{"formula": "amorphous Se92Al8 oxide", "xc": "ML-r²SCAN+rVV10", "remark": "a learned potential made the glass", "energy of formation from the elements [eV atom⁻¹]": -1.17}
{"formula": "Ga2 Hf1 Ni4 Sc1", "sg": "P-6m2", "case": "(11-21) surface plane", "xc": "ML-r²SCAN", "surface formation energy [J/m2]": 1.88}
{"formula": "In0.1875Al0.375Ga0.4375N/In0.25Al0.6875Ga0.0625N, coherently strained to (10−10)-oriented In0.375Al0.5Ga0.125N", "xc": "ML-HSE06 + spin-orbit coupling", "remark": "this method failed a lab check", "valence-band offset (In0.1875Al0.375Ga0.4375N minus In0.25Al0.6875Ga0.0625N) [eV]": 0.12}
{"formula": "glassy P2O5-Ta2O5 (40 mol% Ta2O5, balance P2O5)", "xc": "ML-r²SCAN with HSE06's shift", "remark": "a learned potential made the glass; this method failed a lab check", "estimated E_Tauc [eV]": 4.83}
{"formula": "Ga(010) on Pb-ended PbTiO3(100) (tetragonal perovskite structure)", "xc": "ML-r²SCAN+rVV10 with HSE06 band edges", "electron Schottky barrier [eV]": 1.36}
{"formula": "Ca2 Ge1 P2", "sg": "Cmc21", "case": "(010) surface plane", "xc": "ML-r²SCAN", "r2SCAN-calculated nitrogen adsorption energy ΔE_N [eV]": 0.40}
{"formula": "Cu1 La1 Li2 Sn1", "sg": "P4/nmm", "xc": "ML-r²SCAN", "estimated band gap [eV]": 0.00}
{"formula": "Al1 At1 Ba2 O6", "sg": "Fm-3m", "case": "O vacancy hopping, ion charge: 1, path: the easiest", "xc": "ML-HSE06 on a learned potential's paths", "activation barrier for hopping [eV]": 0.93}